Estimates, from a fitted model

Columns: ML-estimated atomic volume [Å³]; ML-estimated formation enthalpy [eV/atom]
ThInAg$_{2}$ is 22.3 -0.31
Cu$_{2}$ThP$_{3}$Se$_{9}$ is 24.5 -0.56
Rb3Zr0.1U2.9Ge2O13 is 16.85 -2.83
UCo$_{3}$N$_{2}$ is 11.11 -0.60
UCuAs$_{2}$H$_{2}$CO$_{8}$ is 13.11 -1.66
UAu is 22.2 -0.36
La3U2O10 is 14.39 -3.81
Rb$_{2}$U$_{2}$MoO$_{10}$ is 17.91 -2.82